Estimates for ideal, clean interfaces

PbO (001)/Pd (001) interface
functional: ML-r2SCAN+rVV10
remark: this method failed a lab check: a work of adhesion's change between two substrates
interface separation energy: 1.36 J m⁻²

hexagonal SrPd5 (10-10)/tetragonal NaMgAs (101) interface
functional: ML-r2SCAN+rVV10
remark: this method failed a lab check: work of separation
work of separation per unit area: 1.7 J m⁻²

Pnma Cr3C(010) on Cmce Ga(100)
functional: ML-r2SCAN+rVV10
work of separation per unit area: 3.95 J m⁻²

cubic AuZn (110)/orthorhombic AuSn4 (010) interface
functional: ML-r2SCAN+rVV10
work of separation per unit area: 1.24 J m⁻²

cubic ZrMo2 (100)/face-centered cubic Al (110) interface
functional: ML-r2SCAN+rVV10
work of separation per unit area: 4.21 J m⁻²

TiSi2 (010) (Cmcm)/cubic V3Sb (100) interface
functional: ML-r2SCAN+rVV10
work of separation per unit area: 4.27 J m⁻²

tetragonal ThOTe (001)/trigonal BaMg2Sb2 (0001) interface
functional: ML-r2SCAN+rVV10
work of separation per unit area: 0.42 J m⁻²

Cmcm HfTe5(010) on Fm-3m LaH2(111)
functional: ML-r2SCAN+rVV10
work of separation per unit area: 1.43 J m⁻²

I4/mmm TiGa3(001) on P4/nmm WO3(001)
functional: ML-r2SCAN+rVV10
remark: this method failed a lab check: work of separation
work of separation per unit area: 1.53 J m⁻²

monoclinic Ag2SiS3 (001)/tetragonal CdZnTe2 (100) [zincblende (110)] interface
functional: ML-r2SCAN+rVV10
work of separation per unit area: 0.37 J m⁻²

Pm-3m ZrIr3(111) on P4mm BaTiO3(100)
functional: ML-r2SCAN+rVV10
remark: this method failed a lab check: work of separation
work of separation per unit area: 2 J m⁻²

hexagonal Mg (0001)/tetragonal GeO2 (100) interface
functional: ML-r2SCAN+rVV10
remark: this method failed a lab check: work of separation
work of separation per unit area: 1.95 J m⁻²

MAX-phase Ti2GaN (0001)/orthorhombic RuB2 (100) interface
functional: ML-r2SCAN+rVV10
work of separation per unit area: 4.92 J m⁻²

cubic Pd3Sn (100)/cubic InP (100) interface
functional: ML-r2SCAN+rVV10
remark: this method failed a lab check: work of separation
work of separation per unit area: 3.16 J m⁻²

cubic Pd3Sn (111)/hexagonal Ti (10-11) interface
functional: ML-r2SCAN+rVV10
work of separation per unit area: 3.96 J m⁻²

cubic SrPd2 (100)/body-centered cubic Li (110) interface
functional: ML-r2SCAN+rVV10
work of separation per unit area: 1.88 J m⁻²

cubic ZrRu (110)/TiO2 (112) (I41/amd) interface
functional: ML-r2SCAN+rVV10
remark: this method failed a lab check: work of separation
work of separation per unit area: 2.01 J m⁻²

tetragonal Mo2N (001)/D03 Fe3Si (110) interface
functional: ML-r2SCAN+rVV10
work of separation per unit area: 3.71 J m⁻²

cubic Sr3SnO (110)/monoclinic ScTaO4 (010) interface
functional: ML-r2SCAN+rVV10
remark: this method failed a lab check: work of separation
work of separation per unit area: 0.94 J m⁻²

B-ended ScB2 (11−21)/Zn (0001) interface
functional: ML-r2SCAN+rVV10
remark: this method has passed no lab check, and failed one on pairs that react
interface separation energy: 2.52 J m⁻²

face-centered cubic Au (110)/hexagonal Hf5Si3 (10-11) interface
functional: ML-r2SCAN+rVV10
work of separation per unit area: 3.84 J m⁻²

hexagonal Be (0001)/tetragonal MnF2 (101) interface
functional: ML-r2SCAN+rVV10
remark: this method failed a lab check: work of separation
work of separation per unit area: 0.92 J m⁻²

tetragonal BaTiO3 (110)/cubic Rb3AuO (110) interface
functional: ML-r2SCAN+rVV10
work of separation per unit area: 0.59 J m⁻²

Fm-3m Au(111) on I4/mmm Dy2O2Te(103)
functional: ML-r2SCAN+rVV10
remark: this method failed a lab check: work of separation
work of separation per unit area: 1 J m⁻²